Surrogate-model predictions for real and hypothetical materials (not simulated directly).

When a neutral O vacancy in Ba24Zn7As3P6O24 (Immm) (O-rich) is calculated with ML-r²SCAN, the E_form is 4.46 eV. We ran ML-r²SCAN+rVV10 on a neutral Se vacancy (VSe) in cubic platinum indium selenide PtInSe (P213, no. 198) (Se-rich) and found that its E_form is 2.07 eV.